Estimates, from a fitted model

Columns: ML-estimated band gap [electronvolts]; ML-estimated formation enthalpy [eV/atom]; ML-estimated thermal conductivity k [W/(m K)]
LaO0.92I1.92P0.08 (P63/mmc) | 3.6 -2.5 1.6
Cs4CdCl6 | 5.5 -2.1 0.46
AlH5CBr3N2 | 4.0 -0.66 1.2
Bi2S1.5Se1.5 | 0.75 -0.30 0.8
Bi0.92Dy0.08AsO4 | 3.5 -1.5 1.8
Na2Zn(SnSe3)2 | 2.1 -0.74 0.9
InOsS | 0.75 -0.32 6.6
In0.6Sn0.4S2 | 2.0 -0.57 1.7
K0.4Tl1.6Te2Ge | 0.65 -0.33 0.39
ordered GaSn0.5Ge0.5Se3 | 1.7 -0.53 1.0
KYHgSe3 | 2.4 -1.4 0.8
Ti0.46La1.54N0.66O2.28 | 2.2 -3.2 2.1
Cu2.03Be0.2Zn0.84Ge0.66Si0.31Se4 | 1.6 -0.46 2.0
Fe0.91Co0.09O | 1.7 -1.4 3.7
GeCl2 | 4.1 -0.9 1.6
Ta0.16ZnBi1.84O6 | 1.8 -1.2 6.3
Al0.01P0.01Zn0.99S0.99 | 3.6 -1.1 12
Zn0.2Cd0.8GeAs2 (I-42d) | 0.71 -0.14 3.9
Te3P4 | 1.2 0.00 2.2
In1.95Al0.05C3N6 | 3.4 0.09 5.1
SrYClO2 | 5.6 -3.4 3.5
Zn9TaAs6SbO28 | 4.0 -1.8 2.6
CuTi1.11Ba0.89S4 | 0.78 -1.5 0.70
LiNi2O2 | 1.7 -1.3 18